ML-DFT (r2SCAN) predicts that Sr3In2(PO4)4 [P21/c] (at 300 K) has an isotopically pure lattice thermal conductivity of 1.31 W/(m K).

ML-r2SCAN+rVV10 gives beryllium(0001) on top of monoclinic molybdenum dioxide (010), fit 2 (remark: this method failed a lab check) a work of separation of 2.27 J/m².

ML-DFT (r2SCAN) gives Ti4TaAl3 [P4/mmm, No. 123] a formation energy of -0.31 eV per atom.

ML-r2SCAN+rVV10 gives Ba3NaBi2Sb7S18 [R-3c, No. 167] a predicted band gap of 1.68 eV.

ML-DFT (r2SCAN) predicts that MnScPt14 [Amm2, No. 38] has a plasma frequency of 4.27 eV.

ML-DFT (r2SCAN) predicts that a neutral O vacancy in LaAg4Ir2AuO8 [P-3m1] (O-rich) has a formation energy of 2.52 eV.

ML-DFT (PBEsol) predicts that Ag3Sn [Amm2, No. 38] has a phonon-limited resistivity at 300 K of 9.0 μΩ cm.

ML-DFT (r2SCAN) predicts that amorphous As38Ag6S56 (remark: a learned potential made the glass) has a static dielectric constant of 11.7.

ML-DFT (r2SCAN) gives a Ca3Ta gate electrode on amorphous hafnium oxide (remark: a learned potential made the glass) a unrelaxed work of separation of 2.95 J/m².

ML-r2SCAN+rVV10 with HSE06 band edges predicts that the molybdenum disilicide (110)–1L-h-BN interface (remark: this method failed a lab check) has an electron barrier of 2.61 eV.

ML-DFT (r2SCAN) gives C49-TiSi2 on β-Ga2O3(001) an interface energy of -0.74 J/m².

ML-HSE06 on a learned potential's paths gives O migration by the vacancy mechanism in Ba5P4O15 [P-3m1] (charge: -2, path: the easiest) a migration barrier of 0.57 eV.